# Values estimated by a neural network for real and hypothetical materials (not simulated directly)

rhombohedral AlGeSe₃ [R3̄] | ML-r²SCAN+D4 | static dielectric constant: 11.5
(123̄1) trigonal Bi₃Cu surface [P3̄] | ML-r²SCAN | work function: 4.04 eV
Tm on top of CdZnTe₂(001) | ML-r²SCAN | interface energy: -1.80 J/m²
KFeO2 [Cmcm], (110) surface | ML-r²SCAN | ionization energy: 3.41 eV
(001) monoclinic Ca₅GeP₂ surface [C2/c], from the bulk band edges | ML-HSE06 | ionization energy: 2.76 eV
triclinic C₅H₅AgF₃NO [P1̄] | ML-r²SCAN+rVV10 | electron effective mass: 3.7 electron masses
I41/amd TiO2(112) on C2/m As2Te3(100) | ML-r²SCAN+rVV10 with HSE06 band edges | valence offset (film less substrate): -3.32 eV
trigonal Zn₂Pd₂BaCe [P3̄m1] | ML-r²SCAN | shear modulus: 13.5 GPa
monoclinic Co₂V₂O₁₁Se₂ [P2₁/m] | ML-HSE06 | electronic permittivity: 4.04
Cu(111) on YF3(111) (β-YF3 structure) | ML-r²SCAN+rVV10 with HSE06 band edges | electron barrier: 4.29 eV
tetragonal NbP(001)/tetragonal Sr₄P₂O(001) | ML-r²SCAN+rVV10 with HSE06 band edges (remark: this method failed a lab check) | electron barrier: 0.05 eV
junction between In₀.₅Ga₀.₅As₀.₅P₀.₅ and GaAs, (001) orientation, at the in-plane lattice constant of AlAs | ML-HSE06 + spin-orbit coupling (remark: this method failed a lab check) | electron barrier from the first layer into the second: 0.09 eV
(0001) hexagonal Ir₃ScB₄ surface [P6₃/m] | ML-r²SCAN+rVV10 | work function: 4.64 eV
melt-quenched amorphous Si₀.₆₈Al₀.₂₆Ca₀.₀₆O₁.₈₁ | ML-r²SCAN+rVV10 (remark: a learned potential made the glass) | density: 2.40 g/cm³
cubic MnZn₃Se₄ [P4̄3m], Zn self-interstitial, in the growth that favours it most | ML-r²SCAN with HSE06 band edges (remark: further charges may be stable) | formation energy with Fermi level in mid gap: 1.68 eV
triclinic Si₁₂H₃₀N₈O₆Pt [P1̄] | ML-r²SCAN+rVV10 | electron effective mass: 2.9 electron masses
orthorhombic Ga₂CaO₄ [Fddd] | ML-r²SCAN | electronic permittivity: 3.34
rhombohedral LiCuO₂ [R3̄m], Br on the O site, in the growth that favours it most | ML-r²SCAN with HSE06 band edges (remark: further charges may be stable) | formation energy with Fermi level in mid gap: 3.37 eV
1L α-In₂Se₃ (tetrahedral In down)/Fe(110) | ML-r²SCAN+rVV10 | unrelaxed work of separation: 3.77 J/m²
melt-quenched amorphous Ta₀.₅₄Ge₀.₂₉Ti₀.₁₇O₂.₂₇ | ML-r²SCAN (remark: a learned potential made the glass) | static dielectric constant: 14.7
LaPd₅ on top of O-terminated diamond(001) | ML-r²SCAN with HSE06 band edges (remark: this method failed a lab check) | electron barrier: 3.71 eV
rhombohedral Be₆CuMn [R3̄m] | ML-HSE06 | estimated band gap: 0.00 eV
monoclinic Ca₂Sr₃Ge₂N₆ [C2/c], Sr-on-Ca antisite defect | ML-HSE06 (remark: further charges may be stable) | transition level above valence band (0/-1): 2.91 eV
monoclinic CrAuS₄ [P2/m] | ML-r²SCAN | shear modulus: 38.3 GPa